ML-r2SCAN+rVV10 gives La2Se (Pnma) a mass density of 6.4 g/cm3.

ML-r2SCAN predicts that Ir2PtSrO6 (Cmmm) has a mass density of 10 g/cm3.